Estimates, from a fitted model

Table. ML-estimated compression modulus [GPa].
Gd4Zr4NiGeO17: 173
O3GdSiN [P63/mmc, No. 194]: 116
BaZr4(AsO4)6: 54
Li4Y8Sn2Se9O13: 73
TiVSe: 96
CsFe3(SO3)2Cl6: 21.7
CuTiO3: 90
B0.99Ga0.01N: 292
Si4NiH6O6 [P21/c, No. 14]: 21.1
W0.98Ta0.02B: 370
PbHf0.44Ti0.56O3: 96
LaHSO5: 75
Co2O2(SnN2): 157
CsSn2Se6: 17.4
ClCo: 30.2
SrZnC2O6 [R-3, No. 148]: 88
Ti2WO6: 226
LiLa0.96Dy0.04O2: 102
LaCrGa4: 85
NdNi2B: 120
Co2O3: 236
Al2Mg5S12Si3Te2: 46.2
KI3: 7.3
LaRh2Sn2 [I4/mmm, No. 139]: 104